compound  space group  case  method  remark  result
Ag6SbF12  R-3  -  ML-r²SCAN  -  bulk modulus 47.4 GPa
ZrRh3/diamond (001) interface  -  -  ML-r²SCAN  -  interface energy 3.87 J/m²
MgPd4Au3  I4/mmm  -  ML-r²SCAN  -  formation energy -0.34 eV per atom
calcium iodide  P-62m  -  ML-HSE  -  predicted band gap 4.32 eV
PtCoO2 (01-12) [R-3m] grown on Al (100) [Fm-3m], coincidence cell 4  -  -  ML-r2SCAN+rVV10  this method failed a lab check  work of separation 3.02 J/m²
FeRh (110) [Pm-3m] grown on SrS (100) [Fm-3m], coincidence cell 2  -  -  ML-r2SCAN+rVV10  this method failed a lab check  work of separation 1.11 J/m²
VGeF  P4/nmm  (001) surface  ML-r²SCAN  -  work function 4.64 eV
Fe2AlB2  P2/m  -  ML-r²SCAN  without LO-TO splitting  highest zone-center phonon frequency 873 cm⁻¹
Sr2Bi2O7 (strontium bismuth oxide)  Imma  -  ML-r²SCAN  -  mean electron effective mass 0.32 electron masses
AlAs0.0625Sb0.9375/Al0.5Ga0.5Sb on GaSb(110)  -  -  ML-HSE06 + spin-orbit coupling  this method failed a lab check  hole barrier from the first layer into the second -0.26 eV
amorphous Ta2O5-HfO2-Y2O3 (37.5 mol% Ta2O5 and 18.8 mol% Y2O3, balance HfO2)  -  -  ML-r2SCAN+rVV10  a learned potential made the glass  Young's modulus 113 GPa
largely disordered La3Ru on amorphous ZrO2 with 4.5 O/nm² between them  -  -  ML-r²SCAN  a learned potential made the glass; this method failed a lab check  effective work function 3.43 eV
Au5Ge2As3(111) slab  Cm  -  ML-r2SCAN+rVV10  -  surface energy 0.71 J/m²
ReP2O7  P-1  -  ML-r²SCAN  -  formation energy -2.09 eV per atom
Mg2ZnSeO2  Cmc2_1  As replacing Se  ML-r2SCAN with HSE06 band edges  further charges may be stable  transition level above valence band (+1/0) 0.75 eV
BaNi2(PO4)2  P-1  -  ML-r2SCAN+U  without LO-TO splitting  highest zone-center phonon frequency 1146 cm⁻¹
Cs2Pb2Ti2O7 (cesium lead titanium oxide)  P-3m1  (10-10) slab  ML-r²SCAN  -  ionization potential 4.84 eV
RaCa2SrCe3HfAs8  C2/m  temperature: 300  ML-r2SCAN+rVV10  -  mean lattice thermal conductivity with one isotope of each element at 300 K by the Boltzmann equation in r2SCAN 4.6 W/(m K)
Cr2Ge3O9(001) slab  C2/c  -  ML-r²SCAN  -  ionization potential 6.20 eV
Ir (001)/orthorhombic perovskite-structured YAlO3 (001) interface  -  -  ML-r2SCAN+rVV10  this method failed a lab check  work of separation 1.99 J/m²
Ga4Ni5Co  P4/mmm  -  ML-r²SCAN  -  plasma frequency 5.52 eV
ML PtTe2/VN (100)  -  -  ML-r2SCAN+rVV10  -  unrelaxed work of separation 0.69 J/m²
rubidium perrhenate(011) slab  Pnma  from the bulk band edges  ML-r²SCAN  -  ionization potential 7.39 eV
Pb2Ti3O8 (lead titanium oxide)  C2/m  O vacancy hopping, ion charge: -2, path: the easiest  ML-r2SCAN+rVV10 on a learned potential's paths  -  migration barrier 0.77 eV
intermetallic Fe2Ni3  P2_1/c  neutral Ni vacancy, Ni-rich  ML-r²SCAN  -  formation energy 1.62 eV
CuAu(101) on OsB2(210) (ruthenium diboride structure)  -  -  ML-r2SCAN+rVV10  this method failed a lab check  work of separation 2.65 J/m²
Te2SO7  Pmn21  Ga on Te's site, in the growth that favours it most  ML-r2SCAN+rVV10 with HSE06 band edges  further charges may be stable  formation energy with Fermi level in mid gap 0.89 eV
amorphous S35Se31Na19Sb15  -  -  ML-r2SCAN with HSE06's shift  a learned potential made the glass; this method failed a lab check  predicted Tauc gap 1.72 eV
La2BN3  Cmcm  interstitial N, in the growth that favours it most  ML-r2SCAN with HSE06 band edges  further charges may be stable  formation energy with Fermi level in mid gap 2.38 eV
Ca16Zn16Fe3P21 (calcium zinc iron phosphide)  R3  -  ML-r²SCAN  -  predicted band gap 0.10 eV
TlNaB2Cl8  R-3  -  ML-HSE  -  predicted band gap 6.51 eV
Ba2VO4Cl(100) slab  P1  from the bulk band edges  ML-HSE  -  ionization potential 6.78 eV